crystal	functional	remark	effective metal work function [eV]
crystalline Mo3TaN4/SiO2 interface	ML-r2SCAN meta-GGA	a learned potential made the glass; this method failed a lab check	3.7
crystalline Mn3AlN4/Al2O3 interface, with 4.5 O/nm² at the interface	ML-r2SCAN meta-GGA	a learned potential made the glass; this method failed a lab check	5.2
TaSn/HfO2 interface	ML-r2SCAN meta-GGA	a learned potential made the glass; this method failed a lab check	4.4
crystalline YZrN2/ZrO2 interface, with 4.5 O/nm² at the interface	ML-r2SCAN meta-GGA	a learned potential made the glass; this method failed a lab check	3.8
HfMo/ZrO2 interface	ML-r2SCAN meta-GGA	a learned potential made the glass; this method failed a lab check	3.8
Nb3Ru on amorphous ZrO2	ML-r2SCAN meta-GGA	a learned potential made the glass; this method failed a lab check	3.9
RhIr/ZrO2 interface	ML-r2SCAN meta-GGA	a learned potential made the glass; this method failed a lab check	4.8
crystalline MoScN2/HfSiO4 interface, with 2 O/nm² at the interface	ML-r2SCAN meta-GGA	a learned potential made the glass; this method failed a lab check	5.0
largely disordered NiTa on amorphous HfO2	ML-r2SCAN meta-GGA	a learned potential made the glass; this method failed a lab check	3.9
largely disordered LaNb/HfO2 interface, with 4.5 O/nm² at the interface	ML-r2SCAN meta-GGA	a learned potential made the glass; this method failed a lab check	3.3
MoNi/HfO2 interface, with 7 O/nm² at the interface	ML-r2SCAN meta-GGA	a learned potential made the glass; this method failed a lab check	5.0
crystalline Mo3TaC4/ZrO2 interface	ML-r2SCAN meta-GGA	a learned potential made the glass; this method failed a lab check	4.1